Rough figures, taken from calculations and perturbed at random.

If approximate DFT (r2SCAN) is used for C on Al's site next to Hf on Al's site in alpha-Al2O3 (R-3c) (remark: C_Al–Hf_Al(-2) has rearranged away from the named sites; C_Al–Hf_Al(-3) has rearranged away from the named sites; the host may rearrange around C_Al–Hf_Al(-3)), the resulting transition level above valence band (-2/-3) is 5.26 eV.
The predicted binding energy (positive if they attract) (between neutral defects) for Ga on Al's site next to interstitial Cu in α-Al2O3 (R-3c), using approximate hybrid DFT (HSE06), is 0.66 eV.
With the approximate r²SCAN+rVV10 with HSE06 band edges functional, the conduction offset (film less substrate) for F-43m YNiBi(110) on F-43m TiPtSn(110) works out to about -0.94 eV.
If approximate hybrid DFT (HSE06) is used for a substitutional Mg impurity at the Si site next to a K interstitial in low quartz (silicon(IV) oxide) (remark: the host may rearrange around Mg_Si–K_i(-3); Mg_Si–K_i(-3) may not be converged; at or just beyond a band edge in HSE06), the resulting transition level below conduction band (-1/-3) is about -0.38 eV.
System: a substitutional Al impurity at the Ge site next to a substitutional N impurity at the O site in argutite (germanium oxide); functional: approximate hybrid DFT (HSE06); metastable transition level above valence band (+2/+1): about 1.2 eV.
Within approximate HSE06+SOC, the shift of the electron barrier for the P-for-Ge substitution at plane 2, site 3 (1 Ge + 3 Si coordination) in a-Ti₀.₃₃(Si,Ge)0.67-on-Si₀.₅Ge₀.₅ contact sample 3 comes to -0.6 eV.
Our approximate PBE0 estimate of the transition level above valence band (-1/-2) for a substitutional N impurity at the O site next to a substitutional Zn impurity at the Ga site in beta-gallia is about 3.2 eV.
If you need the free energy of segregation to grain boundaries for Mn solute in Ag at 450 K, approximate DFT (r2SCAN) gives 0.14 eV.
The approximate DFT (r2SCAN) value of the upper bound on the migration barrier (in all three dimensions) for Au diffusing interstitially in polar orthorhombic hafnium dioxide (Pca2₁, triply positive) is about 3.4 eV.
In this work, the solute-vacancy binding energy (positive if they attract) for Zr migration by the vacancy mechanism in Ta (Im-3m, bcc, on Ta's site, paired with a vacancy of Ta) at the approximate DFT (r2SCAN) level is about 0.49 eV.
System: crystalline HfTa/amorphous HfSiO₄, with 7 O/nm² at the interface (remark: a learned potential made the glass); functional: approximate DFT (r2SCAN); unrelaxed work of separation: about 1.8 J/m².
Note that the approximate r²SCAN+rVV10 with HSE06 band edges conduction offset (film less substrate) for a hexagonal MnTe(0001)/orthorhombic Ag₅SbS₄(110) junction is about 1.30 eV.
